## C2/m TaTe2(20-1) on P-4m2 Ga2AsP(001) [zincblende (100)], fit 4
ML-r2SCAN+rVV10 with HSE06 band edges results
remark: this method failed a lab check
Schottky barrier height for electrons: 1.69 eV

## In0.4375Al0.125Ga0.4375P–ZnSSe (Se content 81.25%) heterointerface (substrate: Si(001))
ML-HSE06 + SOC results
remark: this method failed a lab check
conduction band lineup (ZnS0.1875Se0.8125 measured from In0.4375Al0.125Ga0.4375P): -0.07 eV

## Cs8Cu8Sn3Te9S4 in P-1
ML-HSE06 with spin-orbit coupling where it matters, averaged at 300 K, over all directions results
HSE06 mean hole effective mass mh*: 1.98 mₑ

## Y5VP6 in #65
ML-r2SCAN meta-GGA results
ωp: 1.79 eV